Surrogate-model predictions:

Mn_Te in ordered ZnTe₀.₅Se₀.₅ (I-42d) was studied in ML-HSE06 hybrid DFT (remark: further charges may be stable), where its (0/−) thermodynamic transition level above the valence band edge equals 1.22 eV.
Mg_In in In₂O₃ (indium oxide) (Ia-3) was studied in ML-r2SCAN meta-GGA (remark: further charges may be stable), where its (0/−) thermodynamic transition level above the valence band edge equals 0.90 eV.